Estimates, from a fitted model

For each compound: ML-estimated highest phonon frequency [cm-1]; ML-estimated Debye temperature Θ_D [kelvin]
cesium hexafluorostannate (Fm$\bar{3}$m, No. 225) = 563 170
Ag1 Cs1 N2 = 1525 150
potassium ditellurite = 730 230
Cl10 Cs4 Ir2 O1 = 559 130
MgReH9 = 2242 350
I3 Ta1 = 223 120
Bi$_{0.15}$Cr$_{0.85}$O$_2$ = 817 470
Ag1 As2 In1 S6 = 399 210